crystal; symmetry; theory; absorptive part of the interband relative permittivity at 2 eV
InMg₄Zn₃; P4/mmm; ML-r²SCAN; 8
Cu₄InPd₇; P1̄; ML-r²SCAN; 17
Ir₃MnNiZn₄; R3̄m; ML-r²SCAN; 23
Ca5MgTiZn12Ag3; I4mm; ML-r²SCAN; 17
AgAu₃Ca₄; Pm; ML-r²SCAN; 9
Mg₃Sr₂Zn; Cm; ML-r²SCAN; 10
BaCa7Zn6Ga4Ge2Pd2; Imm2; ML-r²SCAN; 20
CaGa₂In₂Mg; P3̄m1; ML-r²SCAN; 25
CNNb₄P₂; P3̄m1; ML-r²SCAN; 24
CuMn₃Sc₂SnZn₃; Cmm2; ML-r²SCAN; 18
MnNiPt₁₁Zn₂; Cm; ML-r²SCAN; 25
FeMn₈Nb₄V₁₃W₄; Cm; ML-r²SCAN; 30
Ca2SnS; R-3m; ML-r²SCAN; 6.3
LaMgPt₄; F4̄3m; ML-r²SCAN; 20
YZn4In6; I-42m; ML-r²SCAN; 30
CPt₂Si₃; P4/mmm; ML-r²SCAN; 12
AgGa₅La₇Ni₄Sn; C2/m; ML-r²SCAN; 21
Al₃Ba₈In₃Si₂; I4mm; ML-r²SCAN; 15
Fe₃ScVZr; P6₃mc; ML-r²SCAN; 25
CuLa₂Mg; P4/mmm; ML-r²SCAN; 17
Ga4Au3Si; Pmm2; ML-r²SCAN; 28
B₃Ni₆Rh₃Sr₂; P3̄m1; ML-r²SCAN; 18
Ga₄Sc₅Zr₁₅; P4₃32; ML-r²SCAN; 22
BaFeGe₃; P6₃/mmc; ML-r²SCAN; 24